Machine-learning estimates, not calculations

compound & method & remark & work of separation [J/m²] \\
\hline
P4/nmm InBi(102) on P-31m Ta2N(10-10) & ML-r²SCAN+rVV10 & - & 2 \\
orthorhombic Zr$_{3}$AlN(001) on hexagonal Ru$_{2}$B$_{3}$(10-11) & ML-r²SCAN+rVV10 & - & 4.3 \\
Sn(100) bonded to Sn-terminated CaSnO$_{3}$(010) (orthorhombic perovskite type) & ML-r²SCAN+rVV10 & this method failed a lab check: a work of adhesion's change between two substrates & 1.1 \\
I4/mmm WSi2(001) on Pnma GeSe(001) & ML-r²SCAN+rVV10 & this method failed a lab check: work of separation & 1 \\
Pm-3n V3Sb(110) on P63/m Ti3Se4(10-10) & ML-r²SCAN+rVV10 & - & 3 \\
hexagonal La(0001) on orthorhombic IrSi(010) & ML-r²SCAN+rVV10 & - & 3.7 \\
tetragonal AlInAs₂(100) [zincblende (110)] grown on rhombohedral RbLaS₂(101̄4) & ML-r²SCAN+rVV10 & - & 0.7 \\
Ce(111) bonded to B-terminated ScB$_{2}$(0001) (aluminium diboride type) & ML-r²SCAN+rVV10 & this method has passed no lab check, and failed one on pairs that react & 5.7 \\
orthorhombic Nb$_{2}$B$_{3}$(111) on rhombohedral Bi(01-12) & ML-r²SCAN+rVV10 & - & 1.9 \\
Cd(0001) bonded to YVO$_{4}$(110) (zircon type) & ML-r²SCAN+rVV10 & this method failed a lab check: a work of adhesion's change between two substrates & 0.5 \\
Sn(100) bonded to Ti-terminated CaTiO$_{3}$(010) (orthorhombic perovskite type) & ML-r²SCAN+rVV10 & this method failed a lab check: a work of adhesion's change between two substrates & 0.6 \\
Pm-3m TmIn3(100) on P213 CoSi(111) & ML-r²SCAN+rVV10 & - & 3.1 \\
tetragonal Nb$_{5}$Te$_{4}$(100) on rhombohedral Bi$_{2}$Te$_{2}$S(0001) & ML-r²SCAN+rVV10 & this method failed a lab check: work of separation & 0.2 \\
R-3m Sr2NI(0001) on C2/m Y2Si2O7(110) & ML-r²SCAN+rVV10 & - & 0.3 \\
L12 ScRh$_{3}$(111) on orthorhombic ScGe(010) & ML-r²SCAN+rVV10 & - & 3.1 \\
InSe(0001) (P6$_{3}$/mmc) on tetragonal PtS(101) & ML-r²SCAN+rVV10 & - & 0.3 \\
orthorhombic RuAs$_{2}$(101) on antiperovskite Na$_{3}$OCl(100) & ML-r²SCAN+rVV10 & - & 1.3 \\
hexagonal PdTe(10-10) on fcc Al(100) & ML-r²SCAN+rVV10 & - & 1.8 \\
Pm-3m ScPt3(110) on Pmmn Cu3Ge(001) & ML-r²SCAN+rVV10 & - & 3.5 \\
orthorhombic CaAg(010) on tetragonal Ir$_{3}$Si(101) & ML-r²SCAN+rVV10 & - & 2.8 \\
monoclinic LaVO$_{4}$(001) on monoclinic PbTi$_{3}$O$_{7}$(001) & ML-r²SCAN+rVV10 & - & 1.2 \\
cubic SrHg(111) on hexagonal Ta$_{3}$AlC$_{2}$(0001) & ML-r²SCAN+rVV10 & - & 2.5 \\
hcp Os(10-11) on L12 HfIr$_{3}$(110) & ML-r²SCAN+rVV10 & - & 5.7 \\
tetragonal CsAgO(101) on orthorhombic ScAlN$_{2}$(100) [wurtzite (11-20)] & ML-r²SCAN+rVV10 & - & 1.2 \\
cubic PdCu$_{3}$(110) on tetragonal CoPt(100) & ML-r²SCAN+rVV10 & - & 4.5 \\
orthorhombic NiGe(001) on tetragonal NbP(001) & ML-r²SCAN+rVV10 & - & 3.6 \\
bcc Li(100) on tetragonal Ag$_{2}$BaGeS$_{4}$(001) & ML-r²SCAN+rVV10 & this method failed a lab check: work of separation & 1.9 \\
orthorhombic HfSi$_{2}$(010) on rhombohedral RbLaSe$_{2}$(11-20) & ML-r²SCAN+rVV10 & this method failed a lab check: work of separation & 1.1 \\
orthorhombic PtGe(011) on orthorhombic Y$_{4}$C$_{5}$(100) & ML-r²SCAN+rVV10 & - & 2.2 \\
hexagonal WC(10-11) on orthorhombic Ca$_{2}$Ge(001) & ML-r²SCAN+rVV10 & this method failed a lab check: work of separation & 2.1 \\
cubic ScPd$_{3}$(110) on cubic BaO(100) & ML-r²SCAN+rVV10 & this method failed a lab check: work of separation & 1.7 \\
cubic LaRh$_{2}$(100) on rhombohedral RbLaO$_{2}$(10-14) & ML-r²SCAN+rVV10 & this method failed a lab check: work of separation & 1.3 \\